These calculated values have been blurred a little, so none is exact

When Ti migration by the vacancy mechanism in Ni [Fm-3m] (fcc, on Ni's site, paired with a vacancy of Ni) is calculated with approximate r2SCAN meta-GGA, the migration barrier for 3D diffusion is 0.91 eV.
We ran approximate r2SCAN meta-GGA on phosphorus interstitial migration in corundum alumina [R3̄c] (charge state -1) and found that its migration barrier for 3D diffusion is 1.74 eV.
We ran approximate r2SCAN meta-GGA on sodium interstitial migration in rhombohedral lithium tantalate [R3c] (charge state +1) and found that its migration barrier for 3D diffusion is 2.51 eV.
We ran approximate r2SCAN meta-GGA on carbon interstitial migration in fluorite-type nickel disilicide [Fm3̄m] and found that its migration barrier for 3D diffusion is 0.35 eV.
We ran approximate HSE06 hybrid DFT on Hf migration by the interstitial mechanism in Si3N4 [P63/m] (β-phase, charge +2, unpaired electrons: 2) and found that its migration energy along [0 0 1] is 0.13 eV.
We ran approximate r2SCAN meta-GGA on Pt migration by the interstitial mechanism in GaSb [F-43m] (zinc-blende, charge 0) and found that its migration barrier for 3D diffusion is 0.58 eV.
We ran approximate r2SCAN meta-GGA on La migration by the interstitial mechanism in Ga2O3 [C2/m] (β-phase, charge +3) (remark: r2SCAN's barrier changed by +0.32 eV from the smaller supercell to the larger, so it may not be converged in the cell's size; In r2SCAN a form with the displaced host atom further from the guest, or the host further rearranged, lies up to 0.8 eV below the lowest compact form; The r2SCAN search in 90 sites also met a path whose top is at only about 1.1 eV) and found that its migration energy along [0 1 0] is 1.94 eV.
When zinc interstitial migration in bulk 2H-tungsten diselenide [P6₃/mmc] (charge state 0) is calculated with approximate r2SCAN meta-GGA, the migration energy for two-dimensional diffusion in the (0 0 1) plane is 1.06 eV.
We ran approximate r2SCAN meta-GGA on palladium interstitial migration in wurtzite gallium nitride [P6₃mc] (charge state 0) and found that its migration energy for two-dimensional diffusion in the (0 0 1) plane is 0.89 eV.
When the carbon–vacancy pair moving on the nitrogen sublattice in rock salt zirconium nitride [Fm3̄m] is calculated with approximate r2SCAN meta-GGA, the migration barrier for 3D diffusion is 4.76 eV.
When the aluminum–vacancy pair moving on the molybdenum sublattice in bcc molybdenum [Im3̄m] is calculated with approximate r2SCAN meta-GGA, the migration barrier for 3D diffusion is 1.43 eV.
We ran approximate HSE06 hybrid DFT on argon interstitial migration in zinc blende gallium phosphide [F4̄3m] (charge state 0) and found that its migration barrier for 3D diffusion is 0.96 eV.